Crystal & Space group & Theory & ρ$_{0λ}$ product [×10⁻¹⁶ Ω m²] \\
\hline
Sc$_{2}$Zn$_{5}$In & #107 & ML-r2SCAN meta-GGA & 15.7 \\